Estimated by a model fitted to DFT

{"compound": "Fd-3m ZnFe2O4(100) with a P63mc InN(11-20) overlayer", "method": "ML-predicted r²SCAN+rVV10", "ideal work of separation [J m-2]": 2.35}
{"compound": "P63/mmc YSF(0001) with a Pmmm KAuO2(011) overlayer", "method": "ML-predicted r²SCAN+rVV10", "ideal work of separation [J m-2]": 0.89}
{"compound": "Pnma PtGe(001) on Pnnm CrB4(101)", "method": "ML-predicted r²SCAN+rVV10", "ideal work of separation [J m-2]": 2.41}
{"compound": "Fm-3m Cs2GeF6(111) with a P-3m1 HfS2(0001) overlayer", "method": "ML-predicted r²SCAN+rVV10", "ideal work of separation [J m-2]": 0.19}